Estimated by a model fitted to DFT

| Formula | Functional | Remark | Interfacial work of separation [J m⁻²] |
|---|---|---|---|
| cubic LaSn3(100) on tetragonal CuAl2(101) | estimated r2SCAN+rVV10 | - | 1.7 |
| cubic Mo3Al2C(100) on tetragonal HfH2(112) | estimated r2SCAN+rVV10 | - | 3.35 |
| cubic HfRu(111) on rhombohedral RbHoS2(10-14) | estimated r2SCAN+rVV10 | this method failed a lab check: work of separation | 1.66 |
| hexagonal TiSe(10-10) on orthorhombic Nb5B6(010) | estimated r2SCAN+rVV10 | - | 2.6 |
| Pmmn Cu3Al(001) on Pm-3m TmAu(110) | estimated r2SCAN+rVV10 | - | 2.68 |
| cubic CoSi(100) on hexagonal LaGa2(0001) | estimated r2SCAN+rVV10 | - | 2.78 |
| rhombohedral PtCoO2(01-12) on cubic KMgH3(110) | estimated r2SCAN+rVV10 | this method failed a lab check: work of separation | 1.56 |
| tetragonal Ta2Se(001) on tetragonal In(101) | estimated r2SCAN+rVV10 | - | 0.54 |
| cubic SrS(100) on rhombohedral Ba2BiSbO6(01-12) | estimated r2SCAN+rVV10 | - | 0.72 |
| orthorhombic CrB(111) on cubic Si(110) | estimated r2SCAN+rVV10 | this method failed a lab check: work of separation | 2.98 |
| tetragonal Mo3B2(100) on cubic TaC(100) | estimated r2SCAN+rVV10 | - | 4.01 |
| F-43m TiNiSn(100) on P4/nmm BaHCl(101) | estimated r2SCAN+rVV10 | - | 1.33 |
| Ta(110)/RuO2(110) (rutile type) | estimated r2SCAN+rVV10 | this method has passed no lab check, and failed one on pairs that react | 4.76 |
| P42/mnm SnO2(100) on Fddd RuAl2(111) | estimated r2SCAN+rVV10 | - | 2.1 |
| orthorhombic Mo2C(111) on TiSi2(010) [Cmcm] | estimated r2SCAN+rVV10 | - | 4.3 |
| cubic TbMg(110) on orthorhombic NdGaO3(110) | estimated r2SCAN+rVV10 | this method failed a lab check: work of separation | 2.19 |